ML estimates for real and hypothetical materials:

With ML-DFT (r2SCAN), we obtain for InZnPb₃ (P1̄, triclinic) a stiffness matrix element C11 of 54 GPa.